Q: What does ML-r2SCAN meta-GGA give for Ir dissolved in Ni at 650 K?
A: The grain boundary segregation free energy is -0.21 eV.